Surrogate-model predictions

## Pm-3m NdCd(100) on C2221 BaNb2O6(021)
ML-estimated r2SCAN+rVV10 results
remark: this method failed a lab check: work of separation
work of separation W_sep: 1.8 J/m2

## Pm-3m TaIr3(111) on Pm-3m ScPd3(100)
ML-estimated r2SCAN+rVV10 results
work of separation W_sep: 4.3 J/m2

## potassium hexachloropalladate(IV) (111) [Fm3̄m]/rubidium hexachloroplatinate (111) [Fm3̄m] junction
ML-estimated r2SCAN+rVV10 results
work of separation W_sep: 0.3 J/m2

## Pm-3m PdCu3(100) on R-3m BaTiF6(10-10)
ML-estimated r2SCAN+rVV10 results
remark: this method failed a lab check: work of separation
work of separation W_sep: 0.4 J/m2

## magnesium(0001) [P6₃/mmc]/ceria(110) [Fm3̄m] junction
ML-estimated r2SCAN+rVV10 results
remark: this method failed a lab check: work of separation
work of separation W_sep: 1.6 J/m2

## lanthanum oxychloride (001) [P4/nmm]/KAs(001) [P2₁2₁2₁] junction
ML-estimated r2SCAN+rVV10 results
work of separation W_sep: 0.3 J/m2

## Ta₂Se(001) [P4/nmm]/AgYTe₂(100) [P4̄2₁m] junction
ML-estimated r2SCAN+rVV10 results
remark: this method failed a lab check: work of separation
work of separation W_sep: 0.3 J/m2

## interface between ruthenium(0001) and S-terminated Ti₂SC(0001)
ML-estimated r2SCAN+rVV10 results
remark: this method has passed no lab check, and failed one on pairs that react
work of separation W_sep: 2.5 J/m2

## strontium pyroniobate (010) [Cmc2₁]/cesium chloride (110) [Pm3̄m] junction
ML-estimated r2SCAN+rVV10 results
work of separation W_sep: 0.7 J/m2

## Fm-3m Co2FeGa(100) on Fdd2 Sr3P4(100)
ML-estimated r2SCAN+rVV10 results
remark: this method failed a lab check: work of separation
work of separation W_sep: 2.9 J/m2

## interface between indium(101) and potassium chloride (110)
ML-estimated r2SCAN+rVV10 results
remark: this method failed a lab check: a work of adhesion's change between two substrates
work of separation W_sep: 0.3 J/m2

## P42/mnm TaO2(100) on Pm-3m BaMoO3(100)
ML-estimated r2SCAN+rVV10 results
work of separation W_sep: 1.5 J/m2

## Sr₂Ru₃O₁₀(101̄) [C2/m]/Co₂FeAl(100) [Fm3̄m] junction
ML-estimated r2SCAN+rVV10 results
work of separation W_sep: 4 J/m2

## gallium selenide (0001) [P6̄m2]/zinc tungstate (110) [P2/c] junction
ML-estimated r2SCAN+rVV10 results
work of separation W_sep: 0.3 J/m2

## SrSn(111) [Cmcm]/calcium stannate (100) [Pnma] junction
ML-estimated r2SCAN+rVV10 results
remark: this method failed a lab check: work of separation
work of separation W_sep: 1.6 J/m2

## LaGa₂(101̄2) [P6/mmm]/Hf₃Te₂(001) [I4/mmm] junction
ML-estimated r2SCAN+rVV10 results
work of separation W_sep: 0.9 J/m2

## P21212 Pd7Se4(010) on P63/mmc ZrNi3(10-10)
ML-estimated r2SCAN+rVV10 results
work of separation W_sep: 3.1 J/m2

## Hf₃AlN(001) [Cmcm]/titanium nitride (100) [Fm3̄m] junction
ML-estimated r2SCAN+rVV10 results
work of separation W_sep: 2.2 J/m2

## LaRh₂(111) [Fd3̄m]/zirconium ditelluride (0001) [P3̄m1] junction
ML-estimated r2SCAN+rVV10 results
work of separation W_sep: 1.6 J/m2

## interface between tungsten(110) and tetragonal zirconia-type hafnium oxide (101)
ML-estimated r2SCAN+rVV10 results
remark: this method failed a lab check: a work of adhesion's change between two substrates
work of separation W_sep: 1.8 J/m2

## nickel monoaluminide (110) [Pm3̄m]/tantalum phosphide (001) [I4₁md] junction
ML-estimated r2SCAN+rVV10 results
work of separation W_sep: 4.2 J/m2

## nickel(II) sulfide (112̄0) [R3m]/CuAu(101) [P4/mmm] junction
ML-estimated r2SCAN+rVV10 results
work of separation W_sep: 1.5 J/m2

## F-43m AlAs(100) on Pnma Sr2Ge(001)
ML-estimated r2SCAN+rVV10 results
work of separation W_sep: 1.5 J/m2

## Fm-3m Co2MnSi(110) on Im-3m Mo(110)
ML-estimated r2SCAN+rVV10 results
work of separation W_sep: 4.9 J/m2

## zirconium pentatelluride (021) [Cmcm]/Ag₃Sn(100) [Pmmn] junction
ML-estimated r2SCAN+rVV10 results
work of separation W_sep: 0.7 J/m2

## platinum tetrafluoride (110) [Fdd2]/argon(111) [Fm3̄m] junction
ML-estimated r2SCAN+rVV10 results
work of separation W_sep: 0.1 J/m2

## TaNi₃(001) [Pmmn]/NdCd(110) [Pm3̄m] junction
ML-estimated r2SCAN+rVV10 results
work of separation W_sep: 3.2 J/m2

## RuAl₂(001) [Fddd]/Sb₂TeSe₂(0001) [R3m] junction
ML-estimated r2SCAN+rVV10 results
work of separation W_sep: 1 J/m2

## copper gallium sulfide (110) [I4̄2d]/calcium pyrotantalate (110) [Fd3̄m] junction
ML-estimated r2SCAN+rVV10 results
work of separation W_sep: 0.7 J/m2

## Sb₂Te(0001) [P3̄m1]/Zr₃Al₃C₅(0001) [P6₃/mmc] junction
ML-estimated r2SCAN+rVV10 results
work of separation W_sep: 1.3 J/m2

## Fm-3m GeTe(100) on F-43m ZnTe(110)
ML-estimated r2SCAN+rVV10 results
work of separation W_sep: 0.4 J/m2

## scandium trialuminide (100) [Pm3̄m]/zirconium dihydride (101) [I4/mmm] junction
ML-estimated r2SCAN+rVV10 results
work of separation W_sep: 2.3 J/m2